Rough figures, taken from calculations and perturbed at random.

With approximate DFT-r2SCAN, the solute-vacancy binding energy (positive when binding is favorable) for diffusion of Ag-site In via Ag vacancies in Ag (Fm-3m, fcc) is about 0.2 eV.
Checked the approximate r2SCAN+rVV10 with HSE06 band edges valence band offset of Sb₂TeSe₂ with respect to Mg₃Sb₂ for Sb₂TeSe₂(0001) on Mg₃Sb₂(10-11) and got -1.40 eV.
For the P-Na pair (PTe–NaCd) in cubic CdTe, the approximate DFT-r2SCAN lowest energy found at a separation of 5.44 Å relative to the nearest-neighbor pair (charge state -2) is about -0.36 eV.
In the case of O as an interstitial at the interface of Si0.5Ge0.5 on Si(111) (1.95×10¹⁴ per cm²) (remark: the alloy is an ordered stand-in), the change in the band discontinuities (Si₀.₅Ge₀.₅ minus silicon) from approximate DFT-r2SCAN is 0.0 eV.
The Φ_Bp that approximate r2SCAN with HSE06 band edges assigns to crystalline NiRu on amorphous HfO2 with 2 O/nm² between them (remark: a learned potential made the glass; doubtful) is 3.03 eV.
Estimated (-1/+3) CTL above the VBM for Li on Zn's site next to N on O's site in InGaZnO4 (P2/m, an ordered alloy) (approximate DFT-r2SCAN): about 0.03 eV.
Method: approximate DFT-r2SCAN; property: lowest energy found at a separation of 5.68 Å relative to the nearest-neighbor pair (charge state +2); structure: the Si-S pair (SiGe–SGe) in α-Ge; value: -0.15 eV.
If approximate DFT-HSE06 is used for the Si-N pair (SiHf–NO) in ferroelectric orthorhombic HfO₂ (remark: some electrons of N_O–Si_Hf(-2) may be the host's own; some electrons of N_O–Si_Hf(-3) may be the host's own), the resulting (-3/-2) CTL above the VBM is 5.70 eV.
